Estimates for ideal, clean interfaces

Compound	Functional	Remark	Work of separation [J/m^2]
Fd$\bar{3}$m LaNi$_2$(110) deposited on Pnma SrH$_2$(100)	ML-r2SCAN+rVV10	this method failed a lab check: work of separation	1.55
F$\bar{4}$3m CdS(110) deposited on P4$_2$/mnm MgH$_2$(110)	ML-r2SCAN+rVV10	-	0.48
Fd$\bar{3}$m LiGa(111) deposited on Pm$\bar{3}$m AuZn(111)	ML-r2SCAN+rVV10	-	2.21
Pm$\bar{3}$m YMg(110) deposited on P6$_3$/mmc Mg(0001)	ML-r2SCAN+rVV10	-	1.63
P4/mmm FePt(100) deposited on P$\bar{3}$m1 CaMg$_2$As$_2$(0001)	ML-r2SCAN+rVV10	this method failed a lab check: work of separation	2.28
R-3m MoB2(10-11) on Cmcm TiSi2(010)	ML-r2SCAN+rVV10	-	3.97
Cmcm CrB(021) deposited on Pm$\bar{3}$m HfIr$_3$(111)	ML-r2SCAN+rVV10	-	6.25
TiN(001) on B-ended VB2(0001) (aluminium diboride structure)	ML-r2SCAN+rVV10	this method has passed no lab check, and failed one on pairs that react	2.61
P6/mmm NbB$_2$(0001) deposited on Pm$\bar{3}$m LuMg(100)	ML-r2SCAN+rVV10	-	4.59
F$\bar{4}$3m ScAuSn(110) deposited on Fm$\bar{3}$m LuN(100)	ML-r2SCAN+rVV10	-	1.38
Cmcm YGe$_3$(010) deposited on I$\bar{4}$3d Y$_2$C$_3$(110)	ML-r2SCAN+rVV10	-	2.28
P6/mmm ThIr$_5$(0001) deposited on Im$\bar{3}$m Nb(110)	ML-r2SCAN+rVV10	-	6.1
P63/mmc CuS(0001) on Pnma Ni2Si(001)	ML-r2SCAN+rVV10	-	2.11
Si-terminated A15-type Mo$_3$Si(110) with an Al(111) overlayer	ML-r2SCAN+rVV10	this method has passed no lab check, and failed one on pairs that react	2.55
P6$_2$22 NbGe$_2$(10$\bar{1}$0) deposited on I4/mcm Nb$_5$Si$_3$(110)	ML-r2SCAN+rVV10	-	4.09
I4/mmm HfH$_2$(112) deposited on Pm$\bar{3}$m HoRh(110)	ML-r2SCAN+rVV10	-	3.17
C2/m TaTe$_2$(20$\bar{1}$) deposited on Fm$\bar{3}$m K$_2$Te(111)	ML-r2SCAN+rVV10	this method failed a lab check: work of separation	0.32
Si$_3$N$_4$(10$\bar{1}$0) (β-silicon nitride type) with a CuAu(101) overlayer	ML-r2SCAN+rVV10	this method failed its lab check	1.49
Cmcm Y$_3$Ge$_4$(001) deposited on Fm$\bar{3}$m Rh$_2$P(110)	ML-r2SCAN+rVV10	-	2.83
P6/mmm LaGa$_2$(10$\bar{1}$2) deposited on P6$_3$/mmc GaS(0001)	ML-r2SCAN+rVV10	this method failed a lab check: work of separation	0.73
Fm-3m Co(111) on Fd-3m ZrMo2(100)	ML-r2SCAN+rVV10	-	4.03
Pm$\bar{3}$m YbHg(111) deposited on F$\bar{4}$3m ScAuSn(110)	ML-r2SCAN+rVV10	this method failed a lab check: work of separation	2.03
P4132 Ta3Al2C(100) on P63/m Nb3S4(10-10)	ML-r2SCAN+rVV10	-	2.46
R$\bar{3}$c Zr$_3$O(10$\bar{1}$1) deposited on I4$_1$md TaP(103)	ML-r2SCAN+rVV10	-	3.2